Estimates only: a machine-learned model predicted what each named method would give, and no value below is a calculation or measurement. Some random noise has been added.

ML-estimated r2SCAN puts the relaxed adhesion energy (work per area to split the interface, minimized over which surface keeps the impurity) for Bi(0001) on Pd2Si(10-11) (Fe2P structure) with Cl at a coverage of 1.12 ML between them (remark: not checked against measurements) at 0.13 J/m².
For La at a site normally held by Si next to As at a site normally held by Si in SiGe, ordered as zinc blende (the real alloy is random), the ML-estimated HSE06 pair binding energy (energy of the isolated neutral defects minus that of the neutral pair) is 1.4 eV.
The ML-estimated r2SCAN number for the work of separation (relaxed separated slabs minus the joined interface, per unit area, with the impurity on its preferred side) of a film of RuAl(110) on WB(112) (α-MoB structure) with 11.7 atoms of H per square nanometre at the interface (remark: not checked against measurements) is 2.06 J/m2.
The ML-estimated r2SCAN result for the dopant segregation energy of the Pd interstitial at the boundary between SiGe(001) and a film of Mo (remark: an idealized interface) is -2.0 eV.
The table lists the ML-estimated HSE06 binding energy (cost of moving the two defects far apart, all species neutral) for a vacancy on the Ti sublattice next to Re at a site normally held by Ti in anatase TiO2 as 2.7 eV.
Q: What is the ML-estimated HSE06 binding energy (drop in energy from two distant neutral defects to one neutral pair) for the 1NN complex of interstitial Co with a single Zr interstitial in InGaAs2? A: 1.46 eV.
